According to ML-r2SCAN+rVV10, the Cr(110)/WSi<sub>2</sub>N<sub>4</sub> monolayer junction has an unrelaxed work of separation W<sub>sep</sub> of 0.98 J m⁻².
According to ML-r2SCAN, Fe<sub>2</sub>Ir<sub>5</sub>Sc<sub>2</sub>Sn<sub>5</sub> (No. 81) has a bulk modulus of 149 GPa.
According to ML-r2SCAN+rVV10 with HSE06 band edges, TiSi<sub>2</sub>(021) [Cmcm] on a WS<sub>2</sub>(0001) substrate (remark: this method failed a lab check) has an E<sub>c</sub> − E<sub>F</sub> at the interface of 0.83 eV.
At the ML-r2SCAN level, a CaO<sub>3</sub>V(0001) slab (No. 161) shows a surface energy of 1.18 J m⁻².
According to ML-r2SCAN+rVV10 with HSE06 band edges, a tin-on-arsenic substitution (Sn<sub>As</sub>) in arsenious sulfide (No. 14) (in the growth that favours it most) (remark: further charges may be stable) has a defect formation energy at mid-gap of 0.94 eV.
According to ML-r2SCAN, diantimony pentaselenide (No. 52) has an enthalpy of formation of -0.18 eV/atom.
At the ML-r2SCAN+rVV10 level, C<sub>18</sub>H<sub>12</sub>O<sub>6</sub>Si (No. 2) shows a hole effective mass m<sub>h</sub>* of 8.6 m₀.
At the ML-rev-vdW-DF2 level, As<sub>3</sub>B<sub>2</sub>Ge (No. 9) shows an enthalpy of formation of 0.04 eV/atom.